Surrogate-model predictions

1. β-Si3N4, C_Si-Lu_Si pair: ML-HSE06 E_B (neutral) 1.51 eV
2. diamond, Ga on C's site next to S on C's site: ML-predicted HSE06 binding energy (positive if they attract) (Fermi level at mid-gap) 2.52 eV